Estimates, from a fitted model

Columns: ML-estimated formation enthalpy [eV per atom]; ML-estimated Young's modulus E [gigapascals]
BaSiS3 -1.7 39
BaBi4 -0.46 36
H11NCl8 -0.71 12
BeSn3N3F5 -1.6 100
Li2As2O4 -1.8 52
Cs2KLaCl6 -2.5 21
WCu 0.17 250
CeGa -0.65 79
Ge3N2 0.00 130
Cmcm MgAs2Pt -0.53 90
Na3Cu2 0.10 19
Cu3Bi 0.06 90
GdO3 -2.5 120
K2H2SO5 -1.8 31
Al4V3H3S15 -0.9 37
Zn2I0.5NBr0.5 -0.55 80
Rb6Li2Mg3H14 -0.34 37
BeAs2 -0.25 120
La2Al17 -0.24 110
RhOF -1.3 150
LuGa2 -0.63 130
NaPO2 -2.2 49
As2Se5 -0.08 25
GaClO -1.9 53
ordered Zr0.5Ti0.5S2 -1.6 63
GaSbRh2 -0.57 160
Sr0.9Ba0.1FeO2.979 -2.3 190
SmW 0.18 90
MgAg2SnS4 -0.65 43
TbY2CBr5 -1.8 35
FeAg 0.25 120
Cs0.91Ag1.09 0.02 11